Neural-network predictions.

Within ML-r2SCAN+U, monoclinic CuAl2O4 (copper aluminate) (space group Cm) is found to have an elastic modulus of 215 GPa.